Neural-network predictions

IrO2/ZnO(10-10) | ML-r2SCAN | interfacial energy γ 1.2 J/m²
V2MnTi2Se8 (space group F-43m, cubic), V–Mn antisite pair, charge: 0 | ML-r2SCAN+rVV10 | formation energy of a close antisite pair 0.5 eV
Al4C3(0001) [R-3m] grown on AgBr(100) [Fm-3m] | ML-r2SCAN+rVV10 with HSE06 band edges | valence band step from AgBr to Al4C3 0.5 eV
BP(110) [F-43m] with a ZnSe2(110) [Pa-3] overlayer | ML-r2SCAN+rVV10 (remark: this method failed a lab check) | W_sep 1.2 J/m²
amorphous Sb10Si7Te61Se22 | ML-r2SCAN+D3 (remark: a learned potential made the glass) | formation energy per atom (ΔE_f) 0.0 eV per atom
IrNi3O5(010) surface (space group Pca21, orthorhombic) | ML-r2SCAN | specific surface energy 1.4 J/m²
Ca5Sn2P6 (space group Ibca) | ML-GW (G0W0@r2SCAN) | estimated band-gap energy 1.3 eV
Zn2SnS4 (space group P-42m), at 300 K | ML-r2SCAN+rVV10 | lattice thermal conductivity κ_l in the absence of isotopic disorder 12 W/m·K
NbNi3/BAs(001) | ML-r2SCAN | interfacial energy γ 1.1 J/m²
melt-quenched amorphous silicon-boron-carbon-oxygen (15 at.% Si, 59 at.% B, 20 at.% C and 6 at.% O, 2.604 g/cm3) | ML-r2SCAN+rVV10 (remark: a learned potential made the glass) | Young's modulus E 290 GPa
KCoPO4·H2O (space group Pc, monoclinic), at 300 K | ML-r2SCAN | lattice thermal conductivity κ_l in the absence of isotopic disorder 1.7 W/m·K
melt-quenched amorphous germanium-arsenic-antimony-tellurium (11 at.% Ge, 28 at.% As, 33 at.% Sb and 28 at.% Te) | ML-r2SCAN+rVV10 (remark: a learned potential made the glass) | density (d) 5.7 g/cc